Values estimated by a neural network for materials that may not exist (not first-principles results).

- 4H-SiC covered by a-La$_{0.9}$Ga$_{0.1}$O$_{1.5}$: ML-r2SCAN with hybrid band edges (remark: a learned potential made the glass; this method failed a lab check) electron barrier 0.17 eV
- amorphous Ge0.8Si0.2O1.22N0.52 on InAlAs2: ML-r2SCAN with hybrid band edges (remark: a learned potential made the glass; this method failed a lab check) electron barrier 0.79 eV
- 4H-SiC covered by a-Sr$_2$Nd$_2$O$_5$: ML-r2SCAN with hybrid band edges (remark: a learned potential made the glass; this method failed a lab check; 4f levels left out) electron barrier -0.49 eV
- ML WS$_2$ covered by a-ZrO$_2$: ML-r2SCAN with hybrid band edges (remark: a learned potential made the glass; this method failed a lab check) electron barrier 1.41 eV
- amorphous Lu0.6Ta0.4O1.16N0.5 on 4H-SiC: ML-r2SCAN with hybrid band edges (remark: a learned potential made the glass; this method failed a lab check) electron barrier -0.16 eV
- amorphous ZnO on Si: ML-r2SCAN with hybrid band edges (remark: a learned potential made the glass; this method failed a lab check) electron barrier -0.93 eV
- GaN covered by a-Zn$_{0.6}$Zr$_{0.4}$O$_{1.4}$: ML-r2SCAN with hybrid band edges (remark: a learned potential made the glass; this method failed a lab check) electron barrier 0.65 eV
- GaSb covered by a-Sr$_{0.9}$Ge$_{0.1}$O$_{1.1}$: ML-r2SCAN with hybrid band edges (remark: a learned potential made the glass; this method failed a lab check) electron barrier 1.45 eV
- amorphous La0.9Ca0.1O1.24N0.14 on InAs: ML-r2SCAN with hybrid band edges (remark: a learned potential made the glass; this method failed a lab check) electron barrier 2.69 eV
- GaN covered by a-Ba$_{0.9}$B$_{0.1}$O$_{1.05}$: ML-r2SCAN with hybrid band edges (remark: a learned potential made the glass; this method failed a lab check) electron barrier 0.86 eV
- GaN covered by a-GaLuO$_3$: ML-r2SCAN with hybrid band edges (remark: a learned potential made the glass; this method failed a lab check) electron barrier 0.92 eV
- 4H-SiC covered by a-Si$_{0.7}$Al$_{0.3}$O$_{1.85}$: ML-r2SCAN with hybrid band edges (remark: a learned potential made the glass; this method failed a lab check) electron barrier 2.37 eV
- amorphous Sc2Zr2O7 on InGaAs2: ML-r2SCAN with hybrid band edges (remark: a learned potential made the glass; this method failed a lab check) electron barrier 2.56 eV
- amorphous BPO4 on 4H-SiC: ML-r2SCAN with hybrid band edges (remark: a learned potential made the glass; this method failed a lab check) electron barrier 4.55 eV
- 4H-SiC covered by a-Sc$_{0.7}$Si$_{0.3}$ON$_{0.43}$: ML-r2SCAN with hybrid band edges (remark: a learned potential made the glass; this method failed a lab check) electron barrier 0.85 eV
- Si covered by a-Mg$_{0.9}$Y$_{0.1}$O$_{0.64}$N$_{0.27}$: ML-r2SCAN with hybrid band edges (remark: a learned potential made the glass; this method failed a lab check) electron barrier 0.53 eV